1. monolayer arsenene on Y(0001): ML-r2SCAN+rVV10 with HSE06 band edges (remark: this method failed a lab check) electron Schottky barrier 1.11 eV
2. Sc₈O₅N [Pmmm, no. 47], O diffusion via vacancies, path: the easiest: ML-r2SCAN on a learned potential's paths migration energy barrier 2.45 eV
3. amorphous Fe69B31 oxide: ML-r2SCAN+rVV10 (remark: a learned potential made the glass) dens. 4.14 g/cm^3
4. YScO₃–BaₓSr₁₋ₓHfO₃ (x = 0.5) heterointerface, strained to NdAlO₃ (001): an ML model of a dielectric-dependent hybrid + spin-orbit coupling (remark: this method failed a lab check) conduction band offset ΔE_c (positive if lower in the first layer) -1.38 eV
5. TaNi₅Al₄ intermetallic [P4/mmm, no. 123], (210) surface: ML-DFT-r2SCAN surface energy per unit area 2.31 J/m2
6. TiIrSn intermetallic [P6̄2m, no. 189], (202̄1) surface: ML-r2SCAN+rVV10 work function 4.39 eV
7. Ga₅As₃Se₃ [Pmm2, no. 25], vacant Ga site (Va_{Ga}), at the chemical potential limit most favorable to the defect: ML-r2SCAN with HSE06 band edges (remark: further charges may be stable) formation energy with the Fermi level at midgap 1.94 eV
8. CuSnO₃ (copper tin oxide) [R3̄, no. 148]: ML-DFT-HSE06 enthalpy of formation -1.18 eV atom⁻¹
9. U₃Ga₂Si₃ (uranium gallium silicide) [I4cm, no. 108]: ML-DFT-r2SCAN enthalpy of formation -0.40 eV atom⁻¹
10. MgNi₆Al₃ intermetallic [P2₁/m, no. 11]: ML-DFT-r2SCAN free-carrier plasma frequency 3.84 eV
11. Cs₄CaU₃O₁₂ (cesium calcium uranium oxide) [P4/mmm, no. 123]: ML-DFT-r2SCAN hole effective mass m_p* 2.28 m_0
12. Ba2CoNbO6 [Fm-3m]: ML-r2SCAN+U and HSE06 high-frequency dielectric constant 5.44
13. Rb5Pr4Si4O16F [I-4], F vacancy: ML-r2SCAN with HSE06 band edges (remark: further charges may be stable; 4f levels left out) charge-state transition level (+1/0) referenced to the VBM 4.60 eV
14. SnIn₄Hg₇Ag₄Te₁₆ [I4̄, no. 82]: ML-DFT-HSE06 predicted band-gap energy 0.13 eV
15. non-crystalline Sn₀.₅₅Zn₀.₂₅In₀.₂O₁.₆₅: ML-DFT-r2SCAN (remark: a learned potential made the glass) ε_s 15.0
16. Ba3SrNi4O12 [Pmm2]: ML-DFT-HSE06 predicted band-gap energy 2.78 eV